However they are worded, all statements below give machine-learned estimates of the named method's results, not calculations or measurements. Some random noise has been added.

Evaluating the association energy (positive means attraction) for neutral defects for Co on Ti's site next to interstitial B in rutile TiO2 (P42/mnm) with estimated HSE06 gives 3.9 eV.
Evaluating the film-substrate work of separation (including relaxation, with the impurity remaining on the surface where it is more stable) for the TiN(001)-on-rhombohedral trifluoride-structured AlF3(01-12) interface carrying S at 4.2 atoms per nm² (remark: not checked against measurements) with estimated r2SCAN gives about 0.6 J m-2.
This section concerns Zn_Ge-In_Si in zinc-blende SiGe (F-43m, No. 216, an ordered alloy), whose binding energy (positive if they attract) (between neutral defects) in estimated HSE06 is about 0.7 eV.
The interfacial work of separation for the Rh(001)/orthorhombic perovskite-structured LaScO3(100) interface after the addition of O impurities at 1.4e15 cm⁻² (remark: this method failed a lab check: a work of adhesion's change between two substrates), according to estimated r²SCAN+rVV10, is 1.45 J m-2.
In the estimated HSE06 description of N incorporated on the Sb sublattice complexed with C incorporated on the Sb sublattice (N_Sb–C_Sb) in zinc-blende gallium antimonide (F-43m, No. 216), the complex binding energy (isolated defects minus complex) for neutral defects is 0.5 eV.
When an overlayer of Cu(111) on rock salt-structured TiN(001) with B at 14.0 atoms per nm² at the buried interface (remark: not checked against measurements) is treated with estimated r2SCAN, the relaxed adhesion energy (work per area to split the interface, minimized over which surface keeps the impurity) is 1.4 J m-2.
Note that the estimated r2SCAN segregation energy per dopant atom for C on a host lattice site placed at the NbC (rock salt)-on-Si(001) interface (remark: an idealized interface) is -0.7 eV.
In the estimated HSE06 description of the B-Ge pair (B_i–Ge_Si) in quartz (silicon dioxide) (P3221), the E_bind (> 0 is attractive) for neutral defects is about 1.3 eV.
Note on the ($\mathrm{Ta_{Si}}$ + $\mathrm{Sb_{O}}$) complex in sinoite (N$_2$OSi$_2$): complex binding energy for neutral defects (> 0 is attractive) with estimated HSE06 is about 3.2 eV.
Estimated HSE06 puts the binding energy E_b (energy cost of separating the pair) for neutral defects for the sulfur-gold pair (S_i–Au_i) in ferroelectric orthorhombic HfO2 at about 1.4 eV.
